README: all listed values are machine-learned estimates of what the stated method would give and should not be cited as calculations or measurements. Some random noise has been added.

The entry for the Sb_Ge substitutional defect adjacent to the Pd_Si substitutional defect in SiGe (remark: all defects neutral) records the ML-predicted HSE06 binding energy as 2.23 eV.
Question: For the complex formed when an extra S atom between lattice sites joins the dopant-decorated vacancy B4V in silicon, what is the capture energy (drop in energy on adding one neutral interstitial to the neutral cluster) in ML-predicted HSE06? Answer: 5.3 eV.
For a vacancy decorated with two Sn and one In on adjacent substitutional sites in Si, the total binding energy (neutral cluster relative to all its separate neutral parts, positive if bound) at the ML-predicted HSE06 level of theory is 3.4 eV.
With the ML-predicted HSE06 functional, the overall cluster binding energy (all species neutral, positive when more stable than the fully separated parts) for a vacancy decorated with two Zn and two P on adjacent substitutional sites in Si (Fd-3m) works out to 7.18 eV.
Using ML-predicted HSE06, we find that the interstitial-to-cluster binding energy for the vacancy-dopant cluster As2V in Si (Fd-3m) with an extra Li atom between lattice sites attached (remark: all defects neutral) is 1.8 eV.
If you need the binding energy (cost of moving the two defects far apart, all species neutral) for Be on the Si sublattice and In substituting for Ge in adjacent positions in the SiGe, ordered as zinc blende (the real alloy is random) lattice, ML-predicted HSE06 gives 0.61 eV.
Using ML-predicted HSE06, we find that the binding energy (neutral pair relative to its separate neutral parts, positive if bound) for the first-neighbour pair formed by substitutional H on the Si site and the Cd-on-Si substitution in SiGe (F-43m) is 1.3 eV.
For a complex of the Ta-on-Si substitution and Mg substituting for Si at nearest-neighbour separation in SiGe, ML-predicted HSE06 gives the binding energy (separated minus paired, all defects neutral) as 1.11 eV.
